These calculated values have been blurred a little, so none is exact

bixbyite diindium trioxide (space group #206), In-site Ge paired with In-site Ge by approximate hybrid DFT (HSE06) -> binding energy (positive if they attract) (between neutral defects) -0.02 eV
theta-aluminum(III) oxide, Al-site Si paired with Al-site Mg by approximate hybrid DFT (HSE06) -> binding energy (positive if they attract) (between neutral defects) 6.04 eV
m-zirconium(IV) oxide, Zr-site Sr paired with Zr-site Si by approximate hybrid DFT (HSE06) (remark: the host may rearrange around Si_Zr–Sr_Zr(0); the host may rearrange around Sr_Zr(0)) -> binding energy (positive if they attract) (between neutral defects) 1.01 eV
ordered Hf0.5Zr0.5O2 (space group #7), Hf-site Sc paired with Hf-site Ga, alloy with ordered site occupancy by approximate hybrid DFT (HSE06) (remark: Ga_Hf–Sc_Hf(-4) can rearrange into a lower defect; some electrons of Ga_Hf–Sc_Hf(-4) may be the host's own; the host may rearrange around Ga_Hf–Sc_Hf(-4); some electrons of Ga_Hf(-3) may be the host's own; the host may rearrange around Ga_Hf(-3)) -> binding energy (positive if they attract) (Fermi level at the conduction band's bottom) -0.31 eV
monoclinic HfO2 (space group P21/c), In on Hf's site next to Sn on Hf's site by approximate hybrid DFT (HSE06) -> binding energy (positive if they attract) (In_Hf(-1) + Sn_Hf(-2) → In_Hf–Sn_Hf(-3)) -0.71 eV
diamond cubic elemental silicon (space group #227), Si self-interstitial paired with a S substitutional by approximate hybrid DFT (HSE06) (remark: S_Si–Si_i(0) has rearranged away from the named sites) -> binding energy (positive if they attract) (S_Si(0) + Si_i(0) → S_Si–Si_i(0)) 4.22 eV
wurtzite gallium mononitride, Be interstitial defect paired with Ga-site Ca by approximate hybrid DFT (HSE06) -> binding energy (positive if they attract) (Ca_Ga(-1) + Be_i(+2) → Ca_Ga–Be_i(+1)) 1.65 eV
4H-SiC (space group P63mc), P on Si's site next to vanadium (V, which isn't a vacancy) on Si's site by approximate hybrid DFT (HSE06) -> binding energy (positive if they attract) (P_Si(+1) + vanadium_Si(0) → P_Si–vanadium_Si(+1)) -0.05 eV
germanium-I, S substitutional paired with a P substitutional by approximate hybrid DFT (HSE06) -> binding energy (positive if they attract) (Fermi level at the conduction band's bottom) 1.73 eV
beta-trisilicon tetranitride, N-site vacancy paired with Si-site Al by approximate hybrid DFT (HSE06) -> binding energy (positive if they attract) (Al_Si(-1) + v_N(+1) → Al_Si–v_N(0)) 1.49 eV
wurtzite aluminium nitride (space group #186), H interstitial defect paired with Al-site Ga by approximate hybrid DFT (HSE06) -> binding energy (positive if they attract) (between neutral defects) -0.14 eV
indium gallium zinc oxide (space group #10), oxygen–gallium divacancy, alloy with ordered site occupancy by approximate hybrid DFT (HSE06) (remark: the host may rearrange around v_Ga–v_O(+2); a lower state of v_Ga–v_O(+2) may be missing; the host may rearrange around v_Ga(0); v_Ga can rearrange into a lower defect) -> binding energy (positive if they attract) (v_Ga(0) + v_O(+2) → v_Ga–v_O(+2)) 0.93 eV
β-Ga2O3 (space group C2/m), C on O's site next to Ti on Ga's site by approximate hybrid DFT (HSE06) (remark: C_O–Ti_Ga(+6) has rearranged away from the named sites; C_O–Ti_Ga(+6) may not be converged; the host may rearrange around C_O–Ti_Ga(+6); C_O(+5) may not be converged) -> binding energy (positive if they attract) (Fermi level at the host's own trapped hole's level) -1.09 eV